Estimates for ideal, clean interfaces

ML-predicted r2SCAN+rVV10 gives the cubic HfRu(111)/cubic ZrN(100) interface a work of separation of 3.09 J/m².

ML-predicted r2SCAN+rVV10 gives the orthorhombic LaRh(111)/cubic GeTe(110) interface (remark: this method failed a lab check: work of separation) a work of separation of 1.62 J/m².

ML-predicted r2SCAN+rVV10 predicts that the orthorhombic Pd2B(010)/hexagonal BeO(11-20) interface (remark: this method failed a lab check: work of separation) has a work of separation of 0.81 J/m².

ML-predicted r2SCAN+rVV10 predicts that the cubic Mo3Si(110)/tetragonal NbP(001) interface has a work of separation of 4.59 J/m².

ML-predicted r2SCAN+rVV10 gives the hexagonal Pt2Si3(10-10)/orthorhombic TiB(101) interface a work of separation of 4.17 J/m².

ML-predicted r2SCAN+rVV10 predicts that the cubic Cu(110)/orthorhombic NdGaO3(001) interface (remark: this method failed a lab check: work of separation) has a work of separation of 1.37 J/m².

ML-predicted r2SCAN+rVV10 gives the cubic K2Te(111)/rhombohedral Ba3Nb2O8(0001) interface a work of separation of 0.75 J/m².

ML-predicted r2SCAN+rVV10 gives the rhombohedral Bi4Se3(0001)/tetragonal CuAl2(101) interface a work of separation of 0.74 J/m².